Estimates for ideal, clean interfaces

estimated r²SCAN+rVV10 predicts that a cubic PbTiO3 (110)/orthorhombic Sb2Se3 (100) stack has a work of interfacial separation of 0.52 J/m². estimated r²SCAN+rVV10 predicts that a cubic TiPtGe (110)/cubic Na2Se (110) stack has a work of interfacial separation of 1.17 J/m². estimated r²SCAN+rVV10 gives Fd-3m Bi2Ir2O7(100) on I4/mmm CsAuCl3(001) (remark: this method failed a lab check: work of separation) a work of interfacial separation of 0.44 J/m². estimated r²SCAN+rVV10 predicts that a hexagonal V2AlC (10-10)/bcc Na (100) stack has a work of interfacial separation of 0.85 J/m². estimated r²SCAN+rVV10 predicts that P63/mcm Y5Si3(0001) on Fm-3m Rb2O(111) (remark: this method failed a lab check: work of separation) has a work of interfacial separation of 1.5 J/m². estimated r²SCAN+rVV10 predicts that a CuPd (110) coating on wurtzite-structured BeO (10−10) (remark: this method failed a lab check: a work of adhesion's change between two substrates) has a work of separation (WoS) of 0.91 J/m². estimated r²SCAN+rVV10 predicts that Pm-3m NbIr3(111) on Pm-3m ScAl3(100) has a work of interfacial separation of 4.7 J/m². estimated r²SCAN+rVV10 predicts that a monoclinic Pt6Si5 (001)/cubic Nb3Ge (111) stack has a work of interfacial separation of 4.31 J/m². estimated r²SCAN+rVV10 predicts that a CuAu (101) coating on ilmenite-structured MgTiO3 (10−14) (remark: this method failed a lab check: a work of adhesion's change between two substrates) has a work of separation (WoS) of 0.78 J/m². estimated r²SCAN+rVV10 predicts that a cubic Ni3Ge (110)/rhombohedral InF3 (0001) stack (remark: this method failed a lab check: work of separation) has a work of interfacial separation of 1.32 J/m². estimated r²SCAN+rVV10 predicts that a double perovskite Ca3WO6 (001)/cubic RuS2 (100) stack has a work of interfacial separation of 1.13 J/m². estimated r²SCAN+rVV10 predicts that a B2 HoRh (100)/CaCu5-type YCo5 (10-10) stack has a work of interfacial separation of 4.16 J/m². estimated r²SCAN+rVV10 predicts that a cubic SrTl (100)/hexagonal Cr2AlC (0001) stack has a work of interfacial separation of 2.65 J/m². estimated r²SCAN+rVV10 predicts that Pm-3m TlBr(110) on Pbam Ca2SnO4(101) has a work of interfacial separation of 0.72 J/m². estimated r²SCAN+rVV10 predicts that a L12 Ni3Si (110)/trigonal ZrTe2 (0001) stack has a work of interfacial separation of 1.82 J/m². estimated r²SCAN+rVV10 predicts that a rock-salt TbTe (100)/tetragonal PaAs2 (001) stack has a work of interfacial separation of 0.95 J/m². estimated r²SCAN+rVV10 predicts that a cubic Xe (110)/orthorhombic perovskite NaMgF3 (001) stack has a work of interfacial separation of 0.15 J/m². estimated r²SCAN+rVV10 predicts that a tetragonal CuAl2 (101)/hexagonal Ta2GaC (0001) stack has a work of interfacial separation of 3.89 J/m². estimated r²SCAN+rVV10 gives a cubic Cu3Au (111)/hexagonal C (0001) stack a work of interfacial separation of 0.43 J/m². estimated r²SCAN+rVV10 gives a β-BaB2O4 (11-20)/rock-salt MgO (100) stack a work of interfacial separation of 0.76 J/m². estimated r²SCAN+rVV10 gives Sr(001) on B-ended TiB2(0001) (aluminium diboride structure) (remark: this method has passed no lab check, and failed one on pairs that react) a work of separation (WoS) of 3.01 J/m². estimated r²SCAN+rVV10 predicts that Fd-3m LaNi2(110) on Cmcm FeAl6(100) has a work of interfacial separation of 3.1 J/m². estimated r²SCAN+rVV10 gives a tetragonal CoSn2 (101)/orthorhombic BaH2 (100) stack (remark: this method failed a lab check: work of separation) a work of interfacial separation of 0.95 J/m². estimated r²SCAN+rVV10 gives F-43m InAs(100) on I-42d CuInSe2(110) a work of interfacial separation of 0.71 J/m². estimated r²SCAN+rVV10 predicts that a fcc Pt (110)/cubic HfW2 (110) stack has a work of interfacial separation of 7.21 J/m². estimated r²SCAN+rVV10 predicts that I4/mmm Y2BiO2(001) on P4/nmm SnO(001) (remark: this method failed a lab check: work of separation) has a work of interfacial separation of 1.23 J/m². estimated r²SCAN+rVV10 gives a tetragonal Pd4Se (001)/cubic ZrN (100) stack a work of interfacial separation of 2.89 J/m². estimated r²SCAN+rVV10 predicts that P63/mmc Ti3SiC2(0001) on Immm LiC(112) (remark: this method failed a lab check: work of separation) has a work of interfacial separation of 2.7 J/m². estimated r²SCAN+rVV10 predicts that a hexagonal Tm (0001)/monoclinic Ni3Sn4 (20-1) stack has a work of interfacial separation of 3.17 J/m². estimated r²SCAN+rVV10 predicts that a hexagonal Y5Ge3 (0001)/fcc Au (111) stack has a work of interfacial separation of 3.13 J/m². estimated r²SCAN+rVV10 gives a Mg (0001) coating on C40-structured VSi2 (11−21) (remark: this method has passed no lab check, and failed one on pairs that react) a work of separation (WoS) of 1.94 J/m². estimated r²SCAN+rVV10 predicts that a rhombohedral BaGeF6 (11-20)/rhombohedral RbLaS2 (10-14) stack has a work of interfacial separation of 0.38 J/m².